# Predictions of a model fitted to DFT for materials that may not exist

We ran ML-r2SCAN meta-GGA on intermetallic Ti₂Sn (001) (Pnma) and found that its specific surface energy is 1.54 J/m².

When the hafnium carbide HfC₄ (P4/mcc) is calculated with ML-PBEsol + SOC, the bulk resistivity at room temperature is 22.1 micro-ohm cm.